ML estimates for materials that may not exist (not simulated directly):

SbAsO₄ in #88, v_Sb migration, ion charge: 3, path: the easiest / ML-HSE06 on a learned potential's paths / migration energy ΔE_m 2.09 eV
crystalline Ti₃AuN₄ on a HfO₂ substrate, interfacial oxygen 4.5 nm⁻² / ML-r2SCAN (remark: a learned potential made the glass) / W_sep (unrelaxed) 4.34 J/m^2
(Pm,Sn)O_x-inserted amorphous SiO₂/HfO₂ (inserted cations: 75% Pm, 25% Sn) / ML-r2SCAN (remark: a learned potential made the glass; this method failed a lab check; the HfO2 is largely crystalline) / Vth change -0.437 V
TaZr on an Al₂O₃ substrate / ML-r2SCAN (remark: a learned potential made the glass) / W_sep (unrelaxed) 3.48 J/m^2
ZnSnO₃ (zinc metastannate) in #148, (0001) slab / ML-r2SCAN / E_surf 0.57 J/m^2
CaWO₄(001) deposited on Ti₅Si₃(101̄1) / ML-r2SCAN+rVV10 (remark: this method failed a lab check) / separation work 1.98 J/m^2
NiSn in C2/m, (100) surface / an ML model of the study of adsorption in HSE06 (starting from r2SCAN's structures) / H adsorption energy (HSE06) -0.57 eV
Te₂CoPtIr₂ in #40, neutral missing Co atom, at the Co-rich extreme / ML-r2SCAN / defect formation enthalpy ΔH_f 0.22 eV
ZrTi₂Rh in #63 / ML-r2SCAN / formation energy -0.44 eV per atom
SnS₂ monolayer on a ZrN(100) electrode / ML-r2SCAN+rVV10 / W_ad (unrelaxed) 2.96 J/m^2
C3H8CaNO7P in P21 / ML-r2SCAN+D4 (remark: without LO-TO splitting) / top zone-centre optical mode 3640 1/cm
LaScAl₈N₁₀ (0 1 1̄) in #2 / ML-r2SCAN / E_surf 1.62 J/m^2
Al₃₅Ir in #187 / ML-r2SCAN / estimated energy gap 0.00 eV
amorphous Nb₀.₄₁Sc₀.₃₅La₀.₂₄O₁.₉₁ / ML-r2SCAN+rVV10 (remark: a learned potential made the glass) / formation energy E_f -3.42 eV per atom
Pr₂ReO₅ in #87, T = 300 K / ML-r2SCAN / isotopically pure lattice thermal conductivity 6.2 W/(m K)
PbZn(OH)₆ in #148 / ML-r2SCAN+rVV10 / electron effective mass 0.42 m_e
Na₂Pr₅Sn₃Pt₃Pb₅ in #146 / ML-r2SCAN (remark: without LO-TO splitting) / top zone-centre optical mode 168 1/cm
BeSiN₂(100)/Sb₂Se₃(100) heterostructure / ML-r2SCAN+rVV10 with HSE06 band edges / valence-band edge of BeSiN₂ above that of Sb₂Se₃ -1.52 eV
GaDyO₃ in #230, Si on the Ga site / ML-r2SCAN with HSE06 band edges (remark: further charges may be stable; 4f levels left out) / (+/0) charge transition level above the VBM 5.03 eV
Cu₆Zr in #139 / ML-r2SCAN / bulk modulus K 151 GPa
junction between In₀.₃₇₅Ga₀.₆₂₅P₀.₃₇₅Sb₀.₆₂₅ and Ge₀.₄₃₇₅Si₀.₅₆₂₅ (substrate: Si₀.₉₅Ge₀.₀₅(001)) / ML-HSE06 + spin-orbit coupling (remark: this method failed a lab check) / valence-band edge of In₀.₃₇₅Ga₀.₆₂₅P₀.₃₇₅Sb₀.₆₂₅ above that of Si₀.₅₆₂₅Ge₀.₄₃₇₅ 0.82 eV
amorphous Se₀.₅₉As₀.₃₄Ge₀.₀₇ / an ML model of a learned potential / density 4.16 g/cc
Y₃SbO₇ in #2, Sb_Y–Y_Sb double antisite, charge: 0 / ML-r2SCAN / E_f (close antisite pair) 1.89 eV
La₄Ti₃O₁₂(0001) deposited on InSe(0001) [P6₃/mmc] / ML-r2SCAN+rVV10 (remark: this method failed a lab check) / separation work 0.36 J/m^2